Surrogate-model predictions

crystal; case; functional; remark; transition level above valence band (-3/-4) [eV]
monoclinic HfO2; In on Hf's site next to interstitial C; surrogate HSE06; shallow levels aren't counted; 5.52